Crystal & Functional & Remark & Formation energy [eV/atom] \\
\hline
amorphous Si70Al27Y3 oxynitride with 33% N & ML-DFT (r2SCAN) & a learned potential made the glass & -2.29 \\
non-crystalline SiSrO$_x$ (Si:Sr = 77:23) & ML-DFT (r2SCAN) & a learned potential made the glass & -3.02 \\
non-crystalline Ge–As–Te–Se (11 at.% Ge, 9 at.% As, 70 at.% Te and 10 at.% Se) & ML-r2SCAN+D3 & a learned potential made the glass & 0.07 \\
amorphous Al45Se32Mg16Ti7 oxide & ML-DFT (r2SCAN) & a learned potential made the glass & -2.58 \\
non-crystalline Ge–Se–S (32 at.% Ge, 64 at.% Se and 4 at.% S) & ML-r2SCAN+D3 & a learned potential made the glass & -0.17 \\
non-crystalline Ta$_{0.53}$Si$_{0.24}$Al$_{0.23}$O$_x$ & ML-DFT (r2SCAN) & a learned potential made the glass & -2.97 \\
amorphous Si91La9 oxynitride with 22% N & ML-DFT (r2SCAN) & a learned potential made the glass & -2.50 \\
non-crystalline Si-La-O-N (cation ratio Si:La = 93:7, N/(N+O) = 0.09) & ML-DFT (r2SCAN) & a learned potential made the glass & -2.76 \\